Learned estimates of DFT results for known or invented materials:

Calculations on Y2SnTe4 (space group R-3m) with ML-r²SCAN+rVV10 (remark: without LO-TO splitting) yield a highest zone-center phonon of 176 cm-1. With ML-r²SCAN+U+rVV10, we obtain for Ca5FeNi3O12 (space group C2/m) a formation energy of -2.10 eV/atom. With ML-r²SCAN+rVV10, we obtain for amorphous Sn74Ga18Sb8 oxide (remark: a learned potential made the glass) a density of 6.37 g/cm³. Calculations on the NaNb0.75Ta0.25O3/PbSnO3 heterojunction, coherently strained to (001)-oriented KTa0.5Sb0.5O3 with an ML model of a dielectric-dependent hybrid + spin-orbit coupling (remark: this method failed a lab check) yield a hole barrier from the first layer into the second of -0.44 eV.